# Properties predicted by machine learning for possibly hypothetical materials

Within ML-HSE06, Fr5InTe4 (I222) is found to have a refractive index of 2.06. InSr3RuO6 (P-1) was studied in ML-HSE06, where its refractive index equals 2.04. Sr7MgGeTe5S4 (P1) was studied in ML-r2SCAN and r2SCAN+rVV10, where its refractive index equals 2.45. CaSb4O8 (P-1) was studied in ML-r²SCAN, where its refractive index equals 2.15. Cs2KCeCl6 (Fm-3m) was studied in ML-HSE06, where its refractive index equals 1.560. Within ML-r2SCAN, of the electrons alone, at long wavelengths, GaMoSbO6 (P42nm) is found to have a refractive index of 2.39. Within ML-r2SCAN+U and HSE06, MnHCO3 (P21/c) is found to have a refractive index of 1.70. Within ML-HSEsol, of the electrons alone, at long wavelengths, Sr2GeS4 (I-4) is found to have a refractive index of 2.13. Dy2Hf2O7 (Fd-3m) was studied in ML-r2SCAN and HSE06, where its refractive index equals 2.01. MgBeSn2As4 (I-4) was studied in ML-r2SCANh, of the electrons alone, at long wavelengths, where its refractive index equals 3.21. Within ML-r2SCAN, of the electrons alone, at long wavelengths, Sr2Ca3Sb2O2 (P21/m) is found to have a refractive index of 2.62. Within ML-HSE06, Cd2MgSiTeS3 (Cm) is found to have a refractive index of 2.41.